Estimates, from a fitted model

Columns: ML-estimated static dielectric constant ε_s; ML-estimated volume per atom [Å³]
ScI3 | 7.4 38
CoTeWO6 | 14.3 13.0
CeScSe3 | 22.2 25
Na₁.₂₃Ag₀.₇₇MoO₄ (space group Fd3̄m, cubic) | 8.2 14.0
Li1.25K0.75PrN5O15 | 5.6 12.8
LiF0.15Cl0.85 | 11.0 15.8
Rb2NaAsO4 (space group Cmc21) | 7.4 17.5
Ce3PSe3 | 16.6 27